Machine-learning estimates, not calculations

zincblende cadmium telluride, Cr interstitial migration, q = +3 / ML-DFT-r2SCAN / migration barrier 0.94 eV
3C-silicon carbide, Cr interstitial migration, q = +2 / ML-DFT-r2SCAN / migration barrier 3.14 eV
zincblende gallium phosphide, O interstitial migration, q = -2 / ML-DFT-r2SCAN / migration barrier 1.76 eV
tetragonal zirconium dioxide, vacancy-mediated Ni diffusion on the Zr sublattice, q = +2 / estimated DFT-r2SCAN / migration barrier 3.31 eV